Within ML-r2SCAN meta-GGA, CoTi on top of silica (remark: a learned potential made the glass; this method failed a lab check) is found to have an effective work function of 3.73 eV.
Within ML-r2SCAN+U, V4Ga2O3F9 (20-1) [No. 6] is found to have a surface energy σ of 0.81 J/m^2.
Within ML-r2SCAN+U and HSE06, FeScF6 [No. 191] is found to have a static dielectric constant ε0 of 7.7.
Pm-3m TiTc(100) on Pnma NiSi(011) was studied in ML-r2SCAN+rVV10 (remark: this method failed a lab check), where its W_sep equals 4.85 J/m^2.
Si5O(AsO4)6 (3-1-21) [No. 148] (from the bulk band edges) was studied in ML-r2SCAN meta-GGA, where its ionisation energy equals 9.02 eV.
C11H8BrN5O7 [P-1] was studied in ML-r2SCAN+rVV10, where its hole effective mass equals 8.3 m_e.
Within ML-r2SCAN meta-GGA, InGaP2(110) covered by terbium is found to have a γ_int of -3.56 J/m^2.
Within an ML model of a dielectric-dependent hybrid with spin–orbit coupling, the K0.5Ag0.5SbO3/sodium tantalate interface on a (001) AgSbO3 substrate (remark: this method failed a lab check) is found to have a valence band offset of the first layer with respect to the second layer of 0.80 eV.
Within ML-r2SCAN meta-GGA, SrCa3Nb4Si4Br2O21 [No. 2] is found to have a shear modulus G of 44.6 GPa.
Within ML-DFT (PBEsol), Zr2Ti3Mn8Al9Fe28 [No. 160] is found to have a ρ(300 K) of 85 μΩ-cm.
Within an ML model of a dielectric-dependent hybrid with spin–orbit coupling, PbHfO3/Sr0.5Pb0.5TiO3 on Ba0.5Sr0.5TiO3(001) (remark: this method failed a lab check) is found to have a conduction band offset of the second layer with respect to the first layer of -0.27 eV.
amorphous Si78P17Co5 oxide was studied in ML-r2SCAN with HSE06's shift (remark: a learned potential made the glass; this method failed a lab check), where its predicted optical band gap Eg from the Tauc plot equals 5.92 eV.
Sc2Rh3Al4 [C2/m] was studied in ML-r2SCAN meta-GGA, where its predicted energy band gap equals 0.00 eV.
PdCu2Sb2 [No. 1] was studied in ML-r2SCAN+rVV10, from the Fermi surface, where its direction-averaged plasma frequency equals 4.82 eV.
SrGa2(P2O7)2 [No. 2] was studied in ML-r2SCAN meta-GGA, where its CBM effective mass equals 0.53 m_e.
Within ML-r2SCAN with HSE06 band edges, cadmium sulfide (000-1) covered by MgGa2 (remark: this method failed a lab check) is found to have a Schottky barrier height for electrons of -0.04 eV.